ML estimates for possibly hypothetical materials (not first-principles results)

When ScPd$_5$Ga$_2$ intermetallic in I4/mmm is calculated with ML-r²SCAN, the CIELAB lightness L* is 78.1.